# Output of a DFT surrogate (not calculations)

| Compound | Space group | Theory | Remark | Result |
|---|---|---|---|---|
| monolayer SnS2 on Sn(100) | - | ML-r2SCAN+rVV10 with HSE06 band edges | this method failed a lab check | electron barrier 0.20 eV |
| NaPaO3 | Pnma | ML-DFT-r2SCAN | - | predicted band gap 3.39 eV |